Read every value below as a machine-learned estimate of what the stated method would give, not as a calculation or measurement. Some random noise has been added.

ML-HSE06 hybrid DFT | a pair made of Ni substituting for Ti and W in an interstitial position (Ni_Ti–Wᵢ) in anatase titanium dioxide | complex binding energy (> 0 is attractive) for neutral defects | 4.2 eV
The E_bind (neutral defects, positive if bound) for a complex of a Hf interstitial defect and Ca substituting for Ge in quartz-type GeO₂, according to ML-HSE06 hybrid DFT, is 7.9 eV.
For the (Fe_Si + Zn_i) complex in alpha-quartz SiO2, ML-HSE06 hybrid DFT gives the association energy for neutral pair from neutral constituents (positive means attraction) as 6.1 eV.
Within the ML-HSE06 hybrid DFT approximation, the pairing energy (isolated neutral defects minus neutral pair, positive if bound) for the oxygen adatom next to arsenic occupying one Mo site in MoS<sub>2</sub> monolayer takes the value about 0.9 eV.
Going by ML-HSE06 hybrid DFT, the binding energy (neutral defects, positive means attraction) for a Pd dopant on a Si site adjacent to interstitial Fe in alpha-quartz silicon dioxide (#154) should be 7.7 eV.
For interstitial H next to interstitial Li in hexagonal La2O3 (P-3m1), ML-HSE06 hybrid DFT gives the binding energy (positive if they attract) (between neutral defects) as about 1.0 eV.
Result for Mn on Ca's site next to interstitial Ru in CaF2 (Fm-3m), ML-HSE06 hybrid DFT level, binding energy (positive if they attract) (between neutral defects): about 4.05 eV.
The ML-HSE06 hybrid DFT result for the binding energy (positive if they attract) (between neutral defects) of the Scᵢ–Scᵢ pair in B1 MgO is 3.60 eV.
Density functional theory with ML-HSE06 hybrid DFT puts the Eb for neutral defects (energy released on pairing) for the Cd–Mo complex (Cd_Ga–Mo_i) in beta-Ga2O3 at 4.25 eV.
Within the ML-HSE06 hybrid DFT approximation, the binding energy (positive if they attract) (between neutral defects) for Li_i-Pd_i in rutile SnO2 takes the value about 1.0 eV.
Modelling Ga on Ce's site next to interstitial Li in ceria (CeO2) (Fm-3m) with ML-HSE06 hybrid DFT, one finds that the binding energy (positive if they attract) (between neutral defects) is 1.8 eV.
The ML-HSE06 hybrid DFT value of the pairing energy (neutral pair from neutral constituents, positive = bound) for a pair made of vanadium in an interstitial position and fluorine at the phosphorus position in GaP is 1.64 eV.
Turning to Ni$_{\mathrm{i}}$-Si$_{\mathrm{O}}$ in rhombohedral perovskite LAO, the ML-HSE06 hybrid DFT E$_{b}$ for neutral pair from neutral constituents (positive = bound) amounts to about 3.82 eV.
Using ML-HSE06 hybrid DFT, we find that the pair binding energy (isolated defects minus complex) for neutral defects for a pair made of a vacant W site and the Hf interstitial in 2H-tungsten disulfide is about 5.9 eV.
Property: pair binding energy (> 0 is attractive) for neutral pair from neutral constituents; system: a defect pair of a tellurium-on-oxygen substitution and silver at an interstitial site in o-HfO2 (Pca21, orthorhombic); ML-HSE06 hybrid DFT value: 0.2 eV.
